Surrogate-model predictions

BP(111)B/BaPdS$_2$(110) interface by estimated r²SCAN+rVV10 → ideal work of separation 0.66 J m⁻²
MgBe$_2$N$_2$(10$\bar{1}$1)/ThOS(001) interface by estimated r²SCAN+rVV10 → ideal work of separation 0.55 J m⁻²